# Learned estimates of DFT results for possibly hypothetical materials (not calculations)

ML-r²SCAN+rVV10 with HSE06 band edges run on Fm-3m Pd(111) on P3121 GeO2(10-11) (remark: this method failed a lab check) finished: n-type Schottky barrier = 1.82 eV
ML-PBEsol+U run on CaMnGe2O6 [P1] finished: static k value = 12.1
ML-DFT (r2SCAN) run on tetragonal Ba2CdSn3 [No. 119] finished: shear modulus G = 22.0 GPa
ML-HSE06 + SOC run on Al0.4375In0.5625As/In0.125Al0.875As0.125Sb0.875 heterojunction, (001) orientation, at the in-plane lattice constant of InAs (remark: this method failed a lab check) finished: conduction-band offset (In0.125Al0.875As0.125Sb0.875 minus In0.5625Al0.4375As) = 0.84 eV
ML-hybrid DFT (HSE06) run on tetragonal Ca3BN3 [No. 123], Sb dopant on a N site (Sb_N) (remark: further charges may be stable) finished: (0/-) charge transition level above the VBM = 1.14 eV
ML-DFT (r2SCAN) run on La2Pt4P3 [R-3m] finished: K_0 = 145 GPa
ML-r²SCAN+rVV10 run on tetragonal ScAu2 [No. 139], (101) face finished: specific surface energy = 1.89 J m-2
an ML model of a dielectric-dependent hybrid + SOC run on LaLuO3/BaSn0.5Ge0.5O3 on KTa0.5Nb0.5O3(001) (remark: this method failed a lab check) finished: valence-band offset (LaLuO3 minus BaSn0.5Ge0.5O3) = 0.68 eV
ML-r²SCAN, quasi-harmonic to first order run on monoclinic Hf2PdPtS8 [No. 4] finished: direction-averaged linear expansion coefficient α_L(300 K) computed with the r2SCAN functional = 9.0 ppm/°C
ML-r²SCAN with hybrid band edges run on GaN covered by amorphous Tm0.6Sc0.4O1.5 (remark: a learned potential made the glass; this method failed a lab check; 4f levels left out) finished: conduction-band offset (Tm0.6Sc0.4O1.5 minus GaN) = 1.56 eV
ML-hybrid DFT (HSE06) run on RbBa2I5 [P21/c] finished: estimated bandgap = 4.57 eV
ML-hybrid DFT (HSE06) run on Er2Ag3(PO4)3 [C2/c] (remark: 4f levels left out) finished: estimated bandgap = 3.87 eV
ML-DFT (r2SCAN) run on RuO2 in contact with c-BN(110) finished: areal energy density of the interface = -0.63 J m-2
ML-DFT (r2SCAN) run on non-crystalline Co79Y8B13 (at.%) (remark: a learned potential made the glass; the modulus is about 15% above a fully relaxed glass's) finished: Young's modulus = 137 GPa
ML-r²SCAN+rVV10 run on double-layer AlSiTe3 (remark: this method failed a lab check) finished: work of separation W_sep = 0.246 J m-2
ML-DFT (r2SCAN) run on cubic beryllium polonide [No. 216], (111) face, from the bulk band edges finished: ionization potential = 4.86 eV
ML-r²SCAN+U run on orthorhombic MnRb2O5 [No. 63] finished: effective mass of electrons = 8.4 m0
ML-r²SCAN+rVV10 run on Pb(111) deposited on O-terminated PdCoO2(0001) (delafossite type) (remark: this method failed a lab check) finished: W_sep = 2.10 J m-2
ML-DFT (r2SCAN) run on tetragonal HfSnSe [No. 129] finished: K_0 = 103 GPa
ML-hybrid DFT (HSE06) run on Sr3MgAs2O9 [P-3m1] finished: high-frequency dielectric constant = 3.71
ML-r²SCAN+U run on Cd2CrF6 [P21/c] finished: K_0 = 48.8 GPa
ML-DFT (r2SCAN) run on rhombohedral KIn2NpCl6 [No. 146] finished: high-frequency dielectric constant ε_∞ (r2SCAN) = 3.34
ML-DFT (r2SCAN) run on non-crystalline Fe83Si9B8 (at.%) (remark: a learned potential made the glass; the modulus is about 15% above a fully relaxed glass's) finished: Young's modulus = 155 GPa
ML-DFT (r2SCAN) run on cubic Cs3NbO4 [No. 218], (110) face finished: ionization potential = 4.08 eV
ML-HSE06 + SOC run on GaAs/In0.5Al0.5As0.9375Sb0.0625 heterojunction, (110) orientation, at the in-plane lattice constant of GaAs (remark: this method failed a lab check) finished: valence-band offset (GaAs minus In0.5Al0.5As0.9375Sb0.0625) = -0.09 eV
ML-DFT (r2SCAN) run on monoclinic Ba7TeSN2 [No. 12] finished: shear modulus G = 7.5 GPa
ML-r²SCAN+rVV10 with HSE06 band edges run on Cu3Si2Au3S8 [P-1], S vacancy, in the growth that favours it most (remark: further charges may be stable) finished: formation energy with the Fermi level at midgap = 1.36 eV
ML-DFT (r2SCAN) run on cubic IrNb [No. 221] finished: electron-phonon resistivity at 300 K = 26.4 micro-ohm cm
ML-RPBE run on cubic Mn2VAl [No. 225], (110) face finished: O adsorption energy (RPBE) = -1.57 eV
ML-RPBE run on orthorhombic Hf3TaNi2 [No. 42], (110) face finished: C adsorption energy (RPBE) = 0.61 eV
ML-DFT (r2SCAN) run on Y3Si5 in contact with c-BN(001) finished: areal energy density of the interface = 3.04 J m-2
ML-r²SCAN+rVV10 with HSE06 band edges run on P63/mmc AuSn(10-10) on F-43m HfPdSn(100) (remark: this method failed a lab check) finished: n-type Schottky barrier = 0.14 eV